| compound | symmetry | case | functional | remark | result |
|---|---|---|---|---|---|
| Te-doped Rh at 800 K | - | - | ML-r2SCAN | - | Gibbs free energy of grain boundary segregation -0.90 eV |
| Fe7Ge3S13 | Cc | carriers: holes | ML-HSE06 with spin-orbit coupling where it matters, averaged at 300 K, over all directions | - | direction-averaged hole mass from HSE06 9.0 m_e |
| InxAl1−xSb (x = 0.9375)/aluminum antimonide heterojunction, strained to InSb (110) | - | - | ML-HSE06+SOC | this method failed a lab check | CBM of AlSb relative to In0.9375Al0.0625Sb 0.53 eV |
| SrZrZn5Cu2Si3Ag2 | Cmcm | (334) surface | ML-LDA | - | vacuum work function 4.29 eV |